According to ML-r²SCAN, LiCa3IrO6 in #15 has a predicted derivative of the smallest direct gap with respect to ln V of 0.74 eV.
At the ML-r²SCAN level, ScBa4Rh5 in #123 shows an average interband contribution to Im(ε) in the 800–2500 nm range of 25.6.
According to ML-r²SCAN, La2BiS6 in #14 has an rms electron group velocity at E_F of 2.17 ×10⁵ m/s.
At the ML-r²SCAN level, the (12-1) face of Ba3Al3In3Bi2O9F12 in #1 shows an offset of occupied surface levels above the VB edge of 0.61 eV.
At the ML-r²SCAN level, TbNiSi4 in I4/mmm shows a bulk modulus (K) of 121 GPa.
At the ML-r²SCAN level, La4IrCu in #11 shows a theoretical density of 7.60 g/cm³.
At the ML-r²SCAN level, RhV2Be3 in #65 shows a spin polarization ratio at the Fermi level of 7 %.
At the ML-r²SCAN level, KNd2CuS4 in #63 shows an energy separation between the two highest valence bands of 0.005 eV.
According to ML-r²SCAN, ZrTaCo2 in #59 has a dip reflectivity R_dip of 50.8 %.
At the ML-r²SCAN level, Ca3RhPd2InSn2 in #38 shows a v_t of 2.03 km s⁻¹.
According to ML-r²SCAN, Bi2ZnS4 in #12 has a bulk modulus (K) of 32 GPa.
At the ML-r²SCAN level, Pt3NbRu2 in #123 shows an imaginary dielectric function ε_2 (interband only) at 1 eV of 71.
At the ML-r²SCAN+rVV10 level, the (100) face of Ba4WN4Br2 in #11 (from the bulk band edges) shows a conduction band minimum below the vacuum level of 0.62 eV.
According to ML-r²SCAN, Ba3Mg2In2Ga9Au6 in #1 has an imaginary dielectric function ε_2 (interband only) at 1 eV of 37.1.
At the ML-r²SCAN level, Cr3Sn2 in #19 shows a cohesive energy per atom of 3.25 eV atom⁻¹.
According to ML-r²SCAN, Sc2AlB2 in #65 has a minimum principal-axis bare plasma energy ħω_p,min of 3.19 eV.
According to ML-r²SCAN+U, the (10-12) surface of MgZnCoF6 in P-31c has an azimuthally averaged tensile surface stress of 0.98 N/m.
At the ML-r²SCAN level, La2Zn5Al3 in Ibam shows a spectral reflectance R(λ) at 550 nm of 55.5 %.
According to ML-r²SCAN+U, La5In5Te3Se2O30 in #14 (absolute temperature 300 K) has a C_V per unit volume of 2.30 MJ/(m³ K).
At the ML-r²SCAN+rVV10 shifted to the HSE06 gap level, SrAg11Sb3Te11 in #4 shows a direct optical absorption onset E_onset at 10 μm⁻¹ of 1.72 eV.
According to ML-r²SCAN+U, LiLa3Mn3Cr8B3O24 in #148 has a 11 component of the elastic stiffness tensor in Voigt notation of 286 GPa.
At the ML-r²SCAN level, Na11Li5Ba14N6 in F-43m shows an elastic anisotropy index Aᵁ of 0.45.
According to ML-r²SCAN+rVV10, a neutral Te vacancy in Mn2Se2Te3 in Pnma has a total magnetic moment change ΔM upon vacancy formation of 0.399 μ_B.
At the ML-r²SCAN level, NbCo6Ga5 in #65 shows an imaginary dielectric function ε_2 (interband only) at 1.5 eV of 20.4.